Estimates, from a fitted model

compound | ML-estimated point of fusion [K]
As2MoS7 = 670
SbS = 870
WBr4O = 520
YPb = 1700
EuCu3 = 1100
tetragonal Sn0.98In0.02 (I4_1/amd) = 490
BaTl = 1100
Cr2Ir3PtSe = 1700
Sr4Ca2Tl2Te6Se = 1500
GaSbPt = 1200
Tb4MnIr4O15 = 1800
NaTiVO5 = 1300
SrMgPt = 1300
AsK2Li = 960
cubic Zr6Al16Co7 (Fm-3m) = 1700
V5Ni4 = 1500